Machine-learning estimates, not calculations

[ML-r2SCAN+rVV10] TiAl (001) on a TiN (100) substrate: work of separation = 2.9 J/m²
[ML-r2SCAN+rVV10] cubic CuI (110) on a Ca3BiN (110) substrate: work of separation = 0.6 J/m²
[ML-r2SCAN+rVV10] Fm-3m LiBr(100) on Cmcm InPO4(011): work of separation = 0.8 J/m²
[ML-r2SCAN+rVV10] Cu(001) on GeO2(100) (rutile structure) (remark: this method failed a lab check: a work of adhesion's change between two substrates): work of separation = 0.9 J/m²
[ML-r2SCAN+rVV10] Pt5Se4 (001) on a cubic ZnS (110) substrate (remark: this method failed a lab check: work of separation): work of separation = 0.6 J/m²
[ML-r2SCAN+rVV10] Mo2N (100) on an Y2BiO2 (103) substrate: work of separation = 2 J/m²
[ML-r2SCAN+rVV10] MgB4 (100) on a cubic C (111) substrate: work of separation = 3.7 J/m²
[ML-r2SCAN+rVV10] AgMg (110)–KCl (110) interface (remark: this method failed a lab check: a work of adhesion's change between two substrates): work of separation = 0.4 J/m²
[ML-r2SCAN+rVV10] LiBr (110) on a MgF2 (110) substrate: work of separation = 0.5 J/m²
[ML-r2SCAN+rVV10] Cd (0001)–CeO2 (110) interface (remark: this method failed a lab check: a work of adhesion's change between two substrates): work of separation = 0.9 J/m²
[ML-r2SCAN+rVV10] Hf (0001)–Ti-terminated Ti2AlN (0001) interface (remark: this method has passed no lab check, and failed one on pairs that react): work of separation = 4.4 J/m²
[ML-r2SCAN+rVV10] Hf (10-10) on a Te3SeO8 (001) substrate (remark: this method failed a lab check: work of separation): work of separation = 4.3 J/m²
[ML-r2SCAN+rVV10] RbSmSe2 (10-14) on a Ca4P2O (001) substrate: work of separation = 1 J/m²
[ML-r2SCAN+rVV10] CuPd (110)–Sn-terminated SrSnO3 (010) interface (remark: this method failed a lab check: a work of adhesion's change between two substrates): work of separation = 1.8 J/m²
[ML-r2SCAN+rVV10] TaRu (110) on an InGaN2 (010) [wurtzite (10-10)] substrate (remark: this method failed a lab check: work of separation): work of separation = 3.5 J/m²
[ML-r2SCAN+rVV10] Sr (0001) on a PdAs2 (111) substrate: work of separation = 2.6 J/m²
[ML-r2SCAN+rVV10] SmRh (100) on a ZnGeAs2 (110) substrate (remark: this method failed a lab check: work of separation): work of separation = 2.7 J/m²
[ML-r2SCAN+rVV10] LuRh2 (110) on a TiRu (110) substrate: work of separation = 4.7 J/m²
[ML-r2SCAN+rVV10] Bi2Ir2O7 (110) on a Bi2Ru2O7 (110) substrate: work of separation = 3.1 J/m²
[ML-r2SCAN+rVV10] TiSi2 (010) [Fddd] on a bcc W (110) substrate: work of separation = 4.2 J/m²
[ML-r2SCAN+rVV10] P42/mnm TaO2(100) on I-4 Ti3Ge(101): work of separation = 2.7 J/m²
[ML-r2SCAN+rVV10] TiN (100) on a Cu2CdGeTe4 (001) substrate (remark: this method failed a lab check: work of separation): work of separation = 1 J/m²
[ML-r2SCAN+rVV10] HoRh (100) on a LaGa2 (10-12) substrate: work of separation = 3.4 J/m²
[ML-r2SCAN+rVV10] ThTe (110) on a TiPtSn (110) substrate (remark: this method failed a lab check: work of separation): work of separation = 2 J/m²
[ML-r2SCAN+rVV10] P63/mmc Ti3Al(0001) on Fm-3m Pt(100): work of separation = 6.2 J/m²
[ML-r2SCAN+rVV10] P63/mcm Zr5Al3C(10-11) on P4mm PbTiO3(210) (remark: this method failed a lab check: work of separation): work of separation = 2.6 J/m²
[ML-r2SCAN+rVV10] NdHg (110) on a Cu2SnS3 (010) substrate (remark: this method failed a lab check: work of separation): work of separation = 2.3 J/m²
[ML-r2SCAN+rVV10] Bi4Te3 (10-14) on a TlI (010) substrate: work of separation = 0.3 J/m²
[ML-r2SCAN+rVV10] Ce (111)–WO3 (010) interface (remark: this method failed a lab check: a work of adhesion's change between two substrates): work of separation = 3.1 J/m²
[ML-r2SCAN+rVV10] Zr (0001)–Mo2B (101) interface (remark: this method has passed no lab check, and failed one on pairs that react): work of separation = 4.7 J/m²
[ML-r2SCAN+rVV10] Cmcm YGe(001) on I41/amd TbAsO4(110) (remark: this method failed a lab check: work of separation): work of separation = 1.2 J/m²
[ML-r2SCAN+rVV10] Nb3B2 (100) on a RuO2 (110) substrate: work of separation = 4.9 J/m²